Estimated by a model fitted to DFT

| crystal | space group | case | functional | remark | transition level below conduction band (0/-1) [eV] |
|---|---|---|---|---|---|
| 2H-WS2 | P63/mmc | C on S's site next to interstitial Cu | ML-HSE06 hybrid DFT | shallow levels aren't counted | 1.05 |